{"formula": "Mo2O6Pd(100) surface", "sg": "P-1", "xc": "ML-r2SCAN+U+rVV10", "ionization potential [eV]": 6.38}
{"formula": "amorphous HfxSn1−xO2 (x = 0.8) on top of 4H-SiC", "xc": "ML-r2SCAN with hybrid band edges", "remark": "a learned potential made the glass; this method failed a lab check", "electron barrier [eV]": 0.12}
{"formula": "AlBeCdCuTe4", "sg": "I-4", "xc": "ML-r²SCAN", "formation energy [eV per atom]": -0.45}
{"formula": "MoP2Sc(001) surface", "sg": "Amm2", "xc": "an ML model of the study of adsorption in HSE06+D4 (starting from r2SCAN's structures)", "adsorption energy of O by HSE06+D4 [eV]": -1.33}
{"formula": "MgO9Sn3Sr2", "sg": "Fmm2", "xc": "ML-r²SCAN", "mean electron effective mass [electron masses]": 0.33}
{"formula": "In0.8125Al0.1875As0.625P0.375/In0.5Al0.0625Ga0.4375P on GaAs(001)", "xc": "ML-HSE06 + spin-orbit coupling", "remark": "this method failed a lab check", "hole barrier from the first layer into the second [eV]": 0.49}
{"formula": "AlFeGd2H12Na", "sg": "P-1", "xc": "ML-r²SCAN", "hole mass [m_e]": 10.3}
{"formula": "La36O72SW5", "sg": "P-1", "xc": "ML-HSE", "estimated band gap [eV]": 4.42}
{"formula": "FeMnV6(101) surface", "sg": "I4/mmm", "xc": "ML-RPBE", "adsorption energy of OH by RPBE [eV]": -1.67}
{"formula": "Cs2CuPS4", "sg": "Fddd", "xc": "ML-r2SCAN+rVV10", "hole mass [m_e]": 3.3}
{"formula": "Au2Cu2Ni", "sg": "C2/m", "xc": "ML-r²SCAN", "shear modulus [GPa]": 42.9}
{"formula": "amorphous HfO2 with a CaTc overlayer, with 4.5 interfacial O atoms per nm²", "xc": "ML-r²SCAN", "remark": "a learned potential made the glass", "unrelaxed work of separation [J/m²]": 3.04}